{"compound": "cubic AuB₂(111) surface", "space_group": "Fm-3m", "method": "an ML model of the study of adsorption in HSE06+D4 (starting from r2SCAN's structures)", "E_ads of CO (HSE06+D4) [eV]": -1.0}
{"compound": "cubic MnCoNiSi", "space_group": "F-43m", "method": "ML-r²SCAN", "shear elastic modulus [GPa]": 98}